Estimates, from a fitted model

ML-estimated formation enthalpy [eV per atom]
Cl4 Fe1 | -0.87
H2 K2 O5 S1 | -1.77
orthorhombic Al1 In1 O6 Sm2 [Pnma] | -3.26
Cr4 Ga11 | -0.11
O6 Rb8 Sn1 | -1.52
B1 Br9 Tb2 | -1.71
Si0.83Ge0.17 | -0.06
Ce1 O1 S1 | -3.02